Sr3OSe2 in P2/m by ML-r2SCAN+rVV10 → effective mass of holes 1.2 m0
a-Co0.72Fe0.15Al0.08B0.05 by ML-r2SCAN meta-GGA (remark: a learned potential made the glass; the modulus is about 15% above a fully relaxed glass's) → modulus of elasticity 154 GPa
In2Bi2TeSeO12 in No. 149 by ML-r2SCAN meta-GGA → modulus of elasticity in shear 59 GPa
YSr9Ca2 in No. 123 by ML-r2SCAN meta-GGA → estimated bandgap energy 0.0 eV